{"formula": "a-HfO₂–Ta₂O₅–Nb₂O₅–Al₂O₃ (73.4 mol% HfO₂, 12.7 mol% Ta₂O₅, 7.6 mol% Nb₂O₅, 6.3 mol% Al₂O₃)", "xc": "ML-r2SCAN+rVV10", "remark": "a learned potential made the glass", "formation energy [eV/atom]": -3.43}
{"formula": "Au(111) on MoN(0001) (δ-MoN structure)", "xc": "ML-r2SCAN+rVV10", "remark": "this method failed a lab check", "work of separation [J/m²]": 1.79}